crystal  symmetry  theory  net magnetic moment [μB per atom]
Bi2ZrO4Se  P4/mmm  ML-HSE06  0.00
PbMnC2O6  C2/c  ML-r2SCAN+U  0.00
LiBi8Au7N14O3  P-1  ML-r2SCAN  0.00
CdH4As2O8  P-1  ML-r2SCAN+rVV10  0.00
Mn2Au6Sc  P4_2/mnm  ML-r2SCAN  0.01
LaSnAs  P4/nmm  ML-r2SCAN  0.00
BiAg16Zn7AlGe7S32  Cm  ML-B3LYP  0.00
Mg3O2Se  R-3  ML-r2SCAN+rVV10  0.00